Learned estimates of DFT results for real and hypothetical materials (not calculations).

ML-r2SCAN+rVV10 predicts that a (010) slab of AlBe$_{2}$CuS$_{4}$ [Pmn2$_{1}$] has a surface energy γ of 0.6 J m⁻².